Rough figures, taken from calculations and perturbed at random

According to approximate hybrid DFT (HSE06), a H–Be defect pair (H_i–Be_B) in c-BAs has a charge-state transition level (0/2−) referenced to the VBM of 1.5 eV.
At the approximate DFT (r2SCAN) level, C migration by the interstitial mechanism in BeO (P63mc) (wurtzite, charge -2) shows a three-dimensional migration energy of 1.75 eV.
According to approximate hybrid DFT (HSE06), S interstitial migration in zinc blende GaP (F-43m) (net charge 0) has a three-dimensional migration energy of 0.91 eV.
According to approximate hybrid DFT (HSE06), a H–C defect pair (H_i–C_Si) in diamond cubic Si (Fd-3m) has a charge-state transition level (+/0) under the CBM of 0.69 eV.
At the approximate hybrid DFT (HSE06) level, Si on Al's site next to Ti on Al's site in alpha-Al2O3 (R-3c) shows a complex binding energy (Si_Al[+] + Ti_Al[−] → (Si_Al-Ti_Al)[0], energy released on pairing) of 0.35 eV.
According to approximate hybrid DFT (HSE06), F interstitial migration in bixbyite Y2O3 (Ia-3) (singly negative) has a three-dimensional migration energy of 2.02 eV.
According to approximate DFT (r2SCAN), Na migration by the interstitial mechanism in ZnSe (F-43m) (zinc-blende, charge +1) has a three-dimensional migration energy of 1.03 eV.
At the approximate DFT (r2SCAN) level, Ge interstitial migration in β-Ga2O3 (C2/m) (doubly positive) shows a migration barrier along [0 1 0] of 0.62 eV.
At the approximate hybrid DFT (HSE06) level, a C–Al defect pair (C_Si–Al_Si) in β-Si3N4 shows a complex binding energy (neutral defects, energy released on pairing) of 0.58 eV.
According to approximate hybrid DFT (HSE06), Be interstitial migration in α-quartz SiO2 (P3_221) (doubly positive) has a migration barrier along [0 0 1] of 0.34 eV.
At the approximate hybrid DFT (HSE06) level, a Sb–Ga defect pair (Sb_Si–Ga_Si) in zinc blende SiGe (an ordered alloy) shows a complex binding energy (neutral defects, energy released on pairing) of 2.02 eV.
At the approximate hybrid DFT (HSE06) level, a P–N defect pair (P_Ge–N_Ge) in diamond-cubic Ge (Fd-3m) shows a complex binding energy (neutral defects, energy released on pairing) of 1.12 eV.
According to approximate hybrid DFT (HSE06), a F–Li defect pair (F_i–Li_Ga) in wurtzite GaN (remark: Li_Ga–F_i can rearrange into a lower defect; F_i can rearrange into a lower defect) has a complex binding energy (Li_Ga[−] + F_i[0] → (Li_Ga-F_i)[−], energy released on pairing) of 2.27 eV.
At the approximate DFT (r2SCAN) level, Pt interstitial migration in orthorhombic YF3 (Pnma) (net charge 0) shows a migration barrier along [0 1 0] of 1.06 eV.
At the approximate hybrid DFT (HSE06) level, a N–Si defect pair (N_i–Si_Al) in wurtzite AlN (remark: the host may rearrange around Si_Al–N_i(-2)) shows a complex binding energy (Si_Al[+] + N_i[3−] → (Si_Al-N_i)[2−], energy released on pairing) of 1.69 eV.
According to approximate hybrid DFT (HSE06), a Ta–La defect pair (Ta_Hf–La_Hf) in HfZrO4 (Pc) (an ordered alloy) has a complex binding energy (La_Hf[−] + Ta_Hf[0] → (La_Hf-Ta_Hf)[−], energy released on pairing) of -0.07 eV.
According to approximate hybrid DFT (HSE06), a Zn–Mg defect pair (Zn_In–Mg_In) in bixbyite In2O3 (Ia-3) has a complex binding energy (Mg_In[−] + Zn_In[−] → (Mg_In-Zn_In)[2−], energy released on pairing) of -0.13 eV.
At the approximate hybrid DFT (HSE06) level, F interstitial migration in zircon-type HfSiO4 (I4_1/amd) (singly negative) shows a migration barrier along [0 0 1] of 0.23 eV.
According to approximate hybrid DFT (HSE06), a Si–Mg defect pair (Si_B–Mg_B) in hexagonal BN has a complex binding energy (Mg_B[+] + Si_B[+] → (Mg_B-Si_B)[2+], energy released on pairing) of -0.38 eV.
At the approximate hybrid DFT (HSE06) level, Li on Zn's site next to a vacancy of O in wurtzite ZnO (P63mc) shows a charge-state transition level (+/−) referenced to the VBM of 1.77 eV.
According to approximate hybrid DFT (HSE06), a Si–C defect pair (Si_Zr–C_O) in monoclinic ZrO2 has a charge-state transition level (2+/2−) referenced to the VBM of 3.49 eV.
At the approximate hybrid DFT (HSE06) level, a tungsten divacancy (V_W–V_W) in 2H-WSe2 (P6_3/mmc) (remark: the host may rearrange around v_W–v_W(-1)) shows a complex binding energy (V_W[−] + V_W[0] → (V_W-V_W)[−], energy released on pairing) of 2.34 eV.
At the approximate hybrid DFT (HSE06) level, a Ga–Ga defect pair (Ga_Ti–Ga_Ti) in rutile (TiO2) (remark: sensitive to the host's soft mode; Ga_Ti–Ga_Ti can rearrange into a lower defect) shows a complex binding energy (Ga_Ti[0] + Ga_Ti[0] → (Ga_Ti-Ga_Ti)[0], energy released on pairing) of 0.63 eV.
According to approximate hybrid DFT (HSE06), C on O's site next to Lu on Hf's site in monoclinic HfO2 (P21/c) has a complex binding energy (neutral defects, energy released on pairing) of 3.2 eV.